Estimates from a network trained on simulations for materials that may not exist (not simulated directly)

ML-r²SCAN run on Y3AgGa2 (space group P4/mmm) finished: shear modulus = 33.8 GPa
ML-HSEsol run on Na2Sn4SI8 (space group I4/m) (remark: without LO-TO splitting) finished: highest zone-center phonon = 227 cm-1
ML-r²SCAN run on LaTiZn5GeN7 (space group P-1) finished: formation energy = -0.61 eV/atom
ML-r²SCAN run on ZrTi2Nb3In (space group P21/c) finished: shear modulus = 40.9 GPa
ML-r²SCAN run on V3CrIn2 (space group Cmmm) finished: formation energy = -0.01 eV/atom
ML-r²SCAN run on a-Si0.48Y0.41Ta0.11Ox (remark: a learned potential made the glass) finished: formation energy = -3.29 eV/atom
ML-r²SCAN run on CoNi3 (space group R-3m), (01-15) surface plane finished: work function = 4.89 eV
ML-r²SCAN+rVV10 with HSE06 band edges run on In(001)/1L-PtSe2 (remark: this method failed a lab check) finished: electron barrier = 0.69 eV